Surrogate-model predictions for possibly hypothetical materials:

CaPt$_2$Al$_9$ (I4$_1$/amd, tetragonal), neutral aluminum-site vacancy ($\mathrm{V_{Al}}$), Al-rich by ML-r2SCAN => formation enthalpy 0.12 eV
Ca$_3$Co$_2$Sb$_4$Ru$_4$Se$_2$ (Pm, monoclinic), neutral antimony-site vacancy ($\mathrm{V_{Sb}}$), Sb-rich by ML-r2SCAN => formation enthalpy 3.24 eV
V$_4$IrC$_3$ (P6$_3$/mmc, hexagonal), neutral iridium-site vacancy ($\mathrm{v_{Ir}}$), Ir-rich by ML-r2SCAN => formation enthalpy 1.46 eV
CaBi$_6$O$_4$(PO$_4$)$_4$ (P$\bar{1}$, triclinic), neutral oxygen-site vacancy ($\mathrm{V_{O}}$), O-rich by ML-r2SCAN => formation enthalpy 4.16 eV
Ti$_2$SnO$_6$ (C2/c, monoclinic), neutral oxygen-site vacancy ($\mathrm{V_{O}}$), O-rich by ML-r2SCAN => formation enthalpy 4.03 eV
Sc2Ge2O7 (Fd-3m), neutral Sc vacancy, Sc-rich by ML-r2SCAN => formation enthalpy 13.67 eV
Nd$_6$MoO$_{12}$ (R$\bar{3}$, rhombohedral), neutral neodymium-site vacancy ($\mathrm{V_{Nd}}$), Nd-rich by ML-r2SCAN => formation enthalpy 12.26 eV
La$_3$Ag$_4$Sn$_2$As$_6$ (P31m, trigonal), neutral lanthanum-site vacancy ($\mathrm{V_{La}}$), La-rich by ML-r2SCAN => formation enthalpy 5.73 eV